Estimates from a network trained on simulations for real and hypothetical materials.

With ML-DFT (r2SCAN), we obtain for LuCr2Sn2 (I4/mmm) a resistivity ρ at 300 K of 56 micro-ohm cm.
With ML-DFT (r2SCAN), we obtain for an Al3Rh gate electrode on a-SiO2 (remark: a learned potential made the glass; this method failed a lab check) an effective workfunction Φ_eff of 3.98 eV.
With ML-DFT (r2SCAN), we obtain for orthorhombic LaCrHg2 (No. 63) a shear modulus of elasticity of 25.0 GPa.
With ML-DFT (r2SCAN), we obtain for a Sr3Lu gate electrode on a-ZrO2 (remark: a learned potential made the glass; this method failed a lab check) an effective workfunction Φ_eff of 3.54 eV.
Calculations on monoclinic Ba7CdSn12O32 (No. 8) with ML-r²SCANh yield an estimated energy band gap of 3.48 eV.
Calculations on the rock-salt MgO (100)/orthorhombic Sr2Ta2O7 (010) interface with ML-r²SCAN+rVV10 (remark: this method failed a lab check) yield a W_sep of 0.66 J m-2.
With ML-r²SCAN+rVV10, we obtain for non-crystalline Al12.5Zr9.9Si8Ba7.6O62 (remark: a learned potential made the glass) a formation energy E_f of -3.33 eV per atom.
Calculations on the tetragonal Sn (100)/orthorhombic Ti9Se2 (010) interface with ML-r²SCAN+rVV10 (remark: this method failed a lab check) yield a W_sep of 1.74 J m-2.
Calculations on the orthorhombic CaCu2O3(021) surface (No. 65) with ML-r²SCAN+U yield an E_surf of 1.03 J m-2.
Calculations on Ce on Ca's site in CaMg2Bi2 (P-3m1) with ML-r²SCAN+rVV10 with HSE06 band edges (remark: further charges may be stable) yield a (0/+1) thermodynamic transition level above the valence band edge of 0.78 eV.
With ML-DFT (r2SCAN), we obtain for monoclinic ZnFeTe4 (No. 11) a bulk elastic modulus of 26.9 GPa.
With ML-DFT (r2SCAN), we obtain for the (101) surface of LaAc4Mg4 (C2/m) a work function of 3.08 eV.
With ML-DFT (r2SCAN), we obtain for In2AsP (110) contacted by Ga a γ_int of 0.48 J m-2.
Calculations on In3As2P (Fmm2) with ML-GW (G0W0 from r²SCAN) yield an estimated energy band gap of 0.72 eV.
With ML-r²SCAN+D3, we obtain for non-crystalline SiAs (atomic ratio Si:As = 14:86) (remark: a learned potential made the glass) an energy of formation of -0.05 eV per atom.
With ML-hybrid DFT (HSE06), we obtain for a P_{O} center in monoclinic Pd2WO4 (No. 15) (remark: further charges may be stable) a (0/+1) thermodynamic transition level above the valence band edge of 0.42 eV.
With ML-HSE06+D3, we obtain for trigonal Mg2Pt2TeS4 (No. 164) an estimated energy band gap of 0.00 eV.
Calculations on cuprite Cu2O (110) covered by antiperovskite K3OI (110) with ML-r²SCAN+rVV10 with HSE06 band edges yield a hole barrier from K3OI into Cu2O of -0.13 eV.
With ML-r²SCAN+rVV10, we obtain for melt-quenched amorphous PbO–Bi$_{2}$O$_{3}$–WO$_{3}$–TeO$_{2}$ (50.9 mol% PbO, 15.6 mol% Bi$_{2}$O$_{3}$, 20.8 mol% WO$_{3}$, 12.7 mol% TeO$_{2}$) (remark: a learned potential made the glass) an E of 32.1 GPa.
Calculations on the (010) surface of Na2Ca3H2(PO4)2 (P21/c) with ML-DFT-PBEsol yield an E_vac − E_VBM of 5.25 eV.
Calculations on Pm-3m LaB6(111) on R-3m Bi2Te3(0001) with ML-r²SCAN+rVV10 with HSE06 band edges (remark: this method failed a lab check) yield an electron Schottky barrier of -0.91 eV.
Calculations on orthorhombic AgV3Se6 (No. 36) with ML-DFT (r2SCAN) yield an estimated energy band gap of 0.00 eV.
With ML-DFT (r2SCAN), we obtain for GeTe3 (P21/m) a formation energy per atom of 0.05 eV per atom.
Calculations on Sr4Al3Ir4Rh (Pnma) with ML-DFT (r2SCAN) (remark: without LO-TO splitting) yield an ω_max(Γ) of 339 cm^-1.
Calculations on the Ge0.90625Si0.09375/Ga0.0625Al0.9375As heterojunction, (001) orientation, at the in-plane lattice constant of GaAs with ML-HSE06+SOC (remark: this method failed a lab check) yield a hole barrier from Si0.09375Ge0.90625 into Al0.9375Ga0.0625As of 1.13 eV.
With ML-DFT (r2SCAN), we obtain for melt-quenched amorphous HfO$_{2}$-Al$_{2}$O$_{3}$-ZnO (molar ratio 94.3:3.6:2.1) (remark: a learned potential made the glass) a dielectric constant κ (static) of 18.5.
With ML-DFT (r2SCAN), we obtain for orthorhombic CsBiCr2O8 (No. 52) a conduction-band effective mass of 3.5 m0.
With ML-DFT (r2SCAN), we obtain for the tetragonal Ti2WGa(103) surface (No. 123) an E_surf of 2.44 J m-2.
With ML-r²SCAN on a learned potential's paths, we obtain for Va_{S} migration in monoclinic Ta5S8 (No. 12) (ion charge: -2, path: the easiest) an activation barrier for hopping of 2.22 eV.
With an ML model of the study of adsorption in HSE06 (starting from r²SCAN's structures), we obtain for the orthorhombic TiTa6Mn5(010) surface (No. 65) an E_ads of CO (HSE06) of -2.91 eV.
With ML-DFT (r2SCAN), we obtain for tetragonal Mg14InBa (No. 123) a plasma frequency ωp of 4.79 eV.
With ML-r²SCAN+rVV10 with HSE06 band edges, we obtain for Se on P's site in AgGa3P2Se2 (Fm-3m) (in the growth that favours it most) (remark: further charges may be stable) an E_form (EF at midgap) of 0.41 eV.